Estimates, from a fitted model

# ML-estimated photoelectric work function [eV]; ML-estimated volume per atom [Å³/atom]; ML-estimated formation enthalpy [eV/atom]; ML-estimated θ_D [K]; ML-estimated thermal conductivity κ [W/m·K]
ZrSi6 is 4.66 17.17 -0.24 565 22.0
SbSeCl is 5.13 26.8 -0.56 165 1.10
Sc0.02Gd1.98Te3 (space group P-4m2) is 4.33 31.0 -1.58 198 0.99
RbBi0.13Sb0.87Te2 is 4.24 37.6 -0.56 151 0.485
La2NiS4 is 4.13 21.4 -1.89 293 1.30
ZrO1.56Se0.44 is 4.75 13.82 -3.32 460 5.6
GaSnTe is 4.64 30.6 -0.37 180 6.3
PdMnO2 is 4.82 11.77 -1.43 392 36.9
V0.02Ta0.98C0.96 is 4.09 10.99 -0.73 596 45.7
copper antimony ditelluride is 4.89 27.3 -0.13 186 3.47
Eu0.57Dy0.43B6 is 3.54 10.13 -0.50 621 15.5
BaCaGaGeN is 2.57 23.4 -0.76 292 1.89
Ru3Ge is 4.80 13.72 -0.09 403 16.5
Fe0.57Ni0.43 is 4.31 11.65 -0.04 386 72
TlBi0.7Sb0.3S2 is 4.77 26.6 -0.35 169 0.56
Co3P3S2Se15Sn4 is 5.10 24.0 -0.34 182 1.59
Cs3PrBr6 is 3.69 43.3 -2.18 115 0.462
Ni2Sb2Se2O11 is 5.77 12.59 -1.25 385 4.30
BrNSc2 is 2.86 16.28 -1.91 419 17.9
NiHgO4(SF)4 is 5.54 15.97 -1.35 229 1.27
CsFe2Al2 is 2.18 23.6 -0.03 230 5.2
CeIn4 is 3.88 26.2 -0.42 180 18.4
Pr2SrSi2 (space group P4/mbm, #127) is 2.69 27.9 -0.69 272 3.75
Bi2Ho6RhTb is 3.27 27.6 -0.74 182 1.49
lanthanum digermanide (space group P6/mmm, #191) is 3.72 23.3 -0.71 240 13.9
AlP0.9Sb0.1 is 5.29 21.2 -0.73 483 19.8
ZrTe0.0969S0.8721 is 3.61 19.05 -1.67 365 10.3
BInP2 is 4.82 17.57 -0.20 428 22.5
CaFe2N2 is 2.94 12.19 -0.64 420 8.0
Ir0.8645Co0.0455Te2 is 5.15 23.7 -0.32 224 6.9
La0.3Sr0.7B6 (space group Pm-3m, #221) is 2.52 10.39 -0.46 818 25.7
Nd0.06Ce0.94B6.2 is 2.59 10.10 -0.54 675 43.6